Values estimated by a neural network for known or invented materials (not calculations)

[ML-DFT-HSE06] LuNiIr in Imma, No. 74: estimated band gap = 0.00 eV
[ML-DFT-HSE06] CaHg3Se4 in P-43m, No. 215: estimated band gap = 0.86 eV
[ML-DFT-HSE06] Cs2NdYS4 in Pmma, No. 51 (remark: 4f levels left out): estimated band gap = 3.01 eV
[ML-DFT-HSE06] GaGe2AsSe6 in P1: estimated band gap = 1.85 eV